Approximate values from a learned model for real and hypothetical materials:

C15H12Ta2O2 (No. 4); ML-r2SCAN+rVV10; effective mass of electrons: 6.9 m0